Machine-learning estimates, not calculations

Formula  System  Method  Binding energy (positive if they attract) (between neutral defects) [eV]
silicon (Si)  Li in an interstitial position next to vanadium in an interstitial position  surrogate HSE06 hybrid DFT  0.65
baddeleyite-type hafnia  Se–C complex (Se_O–C_i)  estimated HSE06 hybrid DFT  0.83